Neither calculated nor measured, every value below is a machine-learned model's estimate of what the named method would find. Some random noise has been added.

For an extra Ni atom between lattice sites added to a complex of one vacancy and four Ga on adjoining lattice sites in diamond-cubic germanium (No. 227) (remark: all defects neutral), the ML-HSE interstitial-to-cluster binding energy is about 2.3 eV.
For reference, the ML-r2SCAN+rVV10 work of separation for an overlayer of NiAl (110) on Mo₂C (111) with C at a dose of 4.1e14 cm^-2 at the buried interface (remark: this method has passed no lab check, and failed one on pairs that react) is 2.95 J/m^2.
In the case of the Cd-Cu pair (Cd$_\text{Si}$–Cu$_\text{i}$) in zinc-blende Si$_{0.5}$Ge$_{0.5}$ (an ordered alloy), the complex binding energy (energy released on pairing) for neutral defects from ML-HSE is about 1.8 eV.
For a cluster of four S substituted next to a vacancy in silicon with interstitial Au attached, ML-HSE gives the capture energy (drop in energy on adding one neutral interstitial to the neutral cluster) as about 1.50 eV.
In this work, the work of adhesion (energy per area to part the interface into relaxed surfaces, leaving the impurity where the energy is lower) for a layer of Al₃Sc (111) on a substrate of C54-type TiSi₂ (111) with B at an areal density of 6.7 nm^-2 sandwiched between them (remark: this method has passed no lab check, and failed one on pairs that react) at the ML-r2SCAN+rVV10 level is 2.1 J/m^2.
The ML-HSE result for the binding energy (positive if bound) for neutral pair from neutral constituents of a strontium–vacancy defect pair (Sr<sub>Si</sub>–V<sub>Si</sub>) in diamond cubic elemental silicon (#227) is 2.86 eV.
